crystal  space group  system  method  remark  result
CaTb₂Se₄ (calcium terbium selenide)  P2/m  vacancy on the Se sublattice, Δμ at the growth limit of lowest defect ΔHf  ML-r2SCAN+rVV10 with HSE06 band edges  further charges may be stable  defect formation energy E^f for a mid-gap Fermi level 0.39 eV
In4AsP3  P-43m  C on P's site, in the growth that favours it most  ML-r2SCAN+rVV10 with HSE06 band edges  further charges may be stable  defect formation energy E^f for a mid-gap Fermi level 2.42 eV
ZnS (zinc sulfide)  P3m1  H interstitial defect, Δμ at the growth limit of lowest defect ΔHf  ML-r2SCAN with HSE06 band edges  further charges may be stable  defect formation energy E^f for a mid-gap Fermi level 2.15 eV
Ba6SrZr(BO3)6  R-3  Fr on Ba's site, in the growth that favours it most  ML-r2SCAN with HSE06 band edges  further charges may be stable  defect formation energy E^f for a mid-gap Fermi level -0.11 eV
ScCsSiS₄  P2₁/m  F on the S site, Δμ at the growth limit of lowest defect ΔHf  ML-r2SCAN with HSE06 band edges  further charges may be stable  defect formation energy E^f for a mid-gap Fermi level 0.67 eV
MgBeS2  Pca21  S vacancy, in the growth that favours it most  ML-r2SCAN with HSE06 band edges  further charges may be stable  defect formation energy E^f for a mid-gap Fermi level 1.94 eV
HgBe₄Te₅ (mercury beryllium telluride)  I4̄  H interstitial defect  an ML model of the study of a defect (r2SCAN, against HSE06's band edges)  further charges may be stable  defect formation energy E_f (EF at midgap, most favorable chemical potentials) 1.75 eV
ordered GeTe₀.₅Se₀.₅  R3m  N on the Se site, Δμ at the growth limit of lowest defect ΔHf  ML-r2SCAN+rVV10 with HSE06 band edges  further charges may be stable  defect formation energy E^f for a mid-gap Fermi level 1.90 eV
SnO₂ (tin oxide)  P4₂/mnm  interstitial Sn, Δμ at the growth limit of lowest defect ΔHf  ML-r2SCAN with HSE06 band edges  further charges may be stable  defect formation energy E^f for a mid-gap Fermi level 0.84 eV
LiBeP (lithium beryllium phosphide)  P4/nmm  Al on the Be site, Δμ at the growth limit of lowest defect ΔHf  ML-r2SCAN with HSE06 band edges  further charges may be stable  defect formation energy E^f for a mid-gap Fermi level 0.88 eV
ScGaN2  P3m1  Sc on N's site, in the growth that favours it most  ML-r2SCAN with HSE06 band edges  further charges may be stable  defect formation energy E^f for a mid-gap Fermi level 5.79 eV
PdS₂ (palladium sulfide)  P1̄  H interstitial defect  an ML model of the study of a defect (r2SCAN+rVV10, against HSE06's band edges)  further charges may be stable  defect formation energy E_f (EF at midgap, most favorable chemical potentials) 1.29 eV
GaSe  P63/mmc  interstitial H, in the growth that favours it most  ML-r2SCAN+rVV10 with HSE06 band edges  further charges may be stable  defect formation energy E^f for a mid-gap Fermi level 1.83 eV
NaSi (sodium silicide)  C2/c  O on the Si site, Δμ at the growth limit of lowest defect ΔHf  ML-r2SCAN with HSE06 band edges  further charges may be stable  defect formation energy E^f for a mid-gap Fermi level 2.06 eV
InAlS₃ (indium aluminum sulfide)  P6₁  Ta on the Al site  an ML model of the study of a defect (r2SCAN, against HSE06's band edges, with one trapped carrier's self-interaction removed)  further charges may be stable  defect formation energy E_f (EF at midgap, most favorable chemical potentials) 1.55 eV
ordered Mg₀.₄Cd₀.₆Se  I4̄m2  Al on the Mg site, Δμ at the growth limit of lowest defect ΔHf  ML-r2SCAN+rVV10 with HSE06 band edges  further charges may be stable  defect formation energy E^f for a mid-gap Fermi level -0.56 eV
MgS (magnesium sulfide)  Fm3̄m  P on the S site  an ML model of the study of a defect (r2SCAN, against HSE06's band edges)  further charges may be stable  defect formation energy E_f (EF at midgap, most favorable chemical potentials) 0.92 eV
ordered Mg₀.₇₅Zn₀.₂₅S  P4̄3m  Zn antisite on the Mg site, Δμ at the growth limit of lowest defect ΔHf  ML-r2SCAN with HSE06 band edges  further charges may be stable  defect formation energy E^f for a mid-gap Fermi level -0.03 eV
LuNbS₄ (lutetium niobium sulfide)  P2/c  interstitial Lu, Δμ at the growth limit of lowest defect ΔHf  ML-r2SCAN with HSE06 band edges  further charges may be stable  defect formation energy E^f for a mid-gap Fermi level 1.15 eV
Ga₂Se₃ (gallium selenide)  Fddd  Li on the Ga site  an ML model of the study of a defect (r2SCAN, against HSE06's band edges)  further charges may be stable  defect formation energy E_f (EF at midgap, most favorable chemical potentials) 0.94 eV
ZnZrNb2O8  P2  K on Zn's site, in the growth that favours it most  ML-r2SCAN with HSE06 band edges  further charges may be stable  defect formation energy E^f for a mid-gap Fermi level 2.60 eV
Na₂MnO₂ (sodium manganese oxide)  Immm  P on the O site  an ML model of the study of a defect (r2SCAN, against HSE06's band edges)  further charges may be stable  defect formation energy E_f (EF at midgap, most favorable chemical potentials) 3.25 eV
Cu₂TiSe₃ (copper titanium selenide)  C2/m  P on the Se site, Δμ at the growth limit of lowest defect ΔHf  ML-r2SCAN with HSE06 band edges  further charges may be stable  defect formation energy E^f for a mid-gap Fermi level 0.72 eV
SrSnO₃ (strontium tin oxide)  I4/mcm  La on the Sr site, Δμ at the growth limit of lowest defect ΔHf  ML-r2SCAN with HSE06 band edges  further charges may be stable  defect formation energy E^f for a mid-gap Fermi level -1.35 eV
Au₂GeMoO₆  P2₁/m  Sb on the Ge site, Δμ at the growth limit of lowest defect ΔHf  ML-r2SCAN with HSE06 band edges  further charges may be stable  defect formation energy E^f for a mid-gap Fermi level 0.92 eV
ordered Ba₀.₅Sr₀.₅O  R3̄m  Co interstitial defect  an ML model of the study of a defect (r2SCAN, against HSE06's band edges)  further charges may be stable  defect formation energy E_f (EF at midgap, most favorable chemical potentials) 2.07 eV
CoPTe  Pca2₁  N on the Te site, Δμ at the growth limit of lowest defect ΔHf  ML-r2SCAN+rVV10 with HSE06 band edges  further charges may be stable  defect formation energy E^f for a mid-gap Fermi level 4.15 eV
Cu₄SnP₁₀ (copper tin phosphide)  R3m  S on the P site, Δμ at the growth limit of lowest defect ΔHf  ML-r2SCAN with HSE06 band edges  further charges may be stable  defect formation energy E^f for a mid-gap Fermi level 0.62 eV
Sr2SiSe4  Pnma  Ga on Sr's site, in the growth that favours it most  ML-r2SCAN with HSE06 band edges  further charges may be stable  defect formation energy E^f for a mid-gap Fermi level 1.21 eV
Zn₂SnO₄ (zinc tin oxide)  Cmmm  Dy on the Zn site, Δμ at the growth limit of lowest defect ΔHf  ML-r2SCAN with HSE06 band edges  further charges may be stable  defect formation energy E^f for a mid-gap Fermi level -0.07 eV
RuAl₂ intermetallic  Fddd  In on the Al site, Δμ at the growth limit of lowest defect ΔHf  ML-r2SCAN with HSE06 band edges  further charges may be stable  defect formation energy E^f for a mid-gap Fermi level 0.62 eV
K2Ag2PuS4  C2/m  Pu vacancy, in the growth that favours it most  ML-r2SCAN+rVV10 with HSE06 band edges  further charges may be stable  defect formation energy E^f for a mid-gap Fermi level 2.33 eV